## amorphous 74SnO$_{2}$-22ZnO-4WO$_{3}$ (mol%)
ML-r²SCAN+rVV10 results
remark: a learned potential made the glass
density: 6.47 g/cc